{"formula": "amorphous Ti56Si26Mo18 oxide", "xc": "ML-r2SCAN+rVV10", "remark": "a learned potential made the glass", "Young's modulus [GPa]": 77}
{"formula": "Ge₃₈Sb₄Se₅₈ glass", "xc": "ML-r2SCAN+rVV10", "remark": "a learned potential made the glass", "Young's modulus [GPa]": 22.5}
{"formula": "81SiO₂·17.3Y₂O₃·1.8Al₂O₃ glass", "xc": "ML-r2SCAN+rVV10", "remark": "a learned potential made the glass", "Young's modulus [GPa]": 79}
{"formula": "amorphous As29Ga4Se67", "xc": "ML-r2SCAN+rVV10", "remark": "a learned potential made the glass", "Young's modulus [GPa]": 15.3}
{"formula": "As₂₃Sb₄₄Se₃₃ glass", "xc": "ML-r2SCAN+rVV10", "remark": "a learned potential made the glass", "Young's modulus [GPa]": 25.2}
{"formula": "68.5TiO₂·22.8ZnO·8.7Ga₂O₃ glass", "xc": "ML-r2SCAN+rVV10", "remark": "a learned potential made the glass", "Young's modulus [GPa]": 115}
{"formula": "amorphous In57Al43 oxide", "xc": "ML-r2SCAN+rVV10", "remark": "a learned potential made the glass", "Young's modulus [GPa]": 120}
{"formula": "amorphous As20Ge13Te45S22", "xc": "ML-r2SCAN+rVV10", "remark": "a learned potential made the glass", "Young's modulus [GPa]": 18.8}